ML-r2SCAN+rVV10 with HSE06 band edges gives cubic Gd2O3 (110) covered by tetragonal MnAl (201) (remark: this method failed a lab check; 4f levels left out) an n-type barrier height of 1.33 eV. ML-r2SCAN+rVV10 with HSE06 band edges gives cubic ZrO2 (110) covered by fcc Rh (110) (remark: this method failed a lab check) an n-type barrier height of 1.94 eV. ML-r2SCAN+rVV10 with HSE06 band edges gives Fm-3m Au(111) on R-3m RbYS2(10-14) (remark: this method failed a lab check) an n-type barrier height of 1.34 eV. ML-r2SCAN+rVV10 with HSE06 band edges gives R-3m Y2C(10-14) on P4/nmm BaZrN2(001) (remark: this method failed a lab check) an n-type barrier height of -0.06 eV.